# Surrogate-model predictions for real and hypothetical materials (not first-principles results)

crystal & theory & remark & formation energy [eV per atom] \\
\hline
amorphous (TiO₂)₀.₆₆₃(GeO₂)₀.₂₃₂(Ta₂O₅)₀.₁₀₅ & ML-DFT (r2SCAN) & a learned potential made the glass & -2.67 \\
amorphous (Al₂O₃)₀.₅₂₇(Ta₂O₅)₀.₂₉₁(SiO₂)₀.₁₈₂ & ML-DFT (r2SCAN) & a learned potential made the glass & -3.04 \\
amorphous Ge₂₃As₆₃S₁₄ (at.%) & ML-r2SCAN+D3 & a learned potential made the glass & 0.01 \\
amorphous Sr73Si16Al11 oxide & ML-DFT (r2SCAN) & a learned potential made the glass & -3.09 \\
amorphous Ge₇As₄₅Se₈S₄₀ (at.%) & ML-r2SCAN+D3 & a learned potential made the glass & -0.06 \\
amorphous Si89Sc9Y2 oxynitride with 6% N & ML-DFT (r2SCAN) & a learned potential made the glass & -2.84 \\
amorphous Al₂O₃–TeO₂ (62.6 mol% Al₂O₃, 37.4 mol% TeO₂) & ML-DFT (r2SCAN) & a learned potential made the glass & -2.70 \\
amorphous Ga47As5S48 & ML-r2SCAN+D3 & a learned potential made the glass & -0.69 \\
amorphous Si₂₆Se₇₄ (at.%) & ML-r2SCAN+D3 & a learned potential made the glass & -0.30 \\
amorphous (Al₂O₃)₀.₂₂₇(MgO)₀.₄₄₂(SiO₂)₀.₃₃₁ & ML-DFT (r2SCAN) & a learned potential made the glass & -3.00 \\
amorphous Ge₁₈Si₅Sb₃₄Te₃₂S₁₁ (at.%) & ML-r2SCAN+D3 & a learned potential made the glass & -0.01 \\
amorphous Ge23Sb11Te66 & ML-r2SCAN+D3 & a learned potential made the glass & 0.05 \\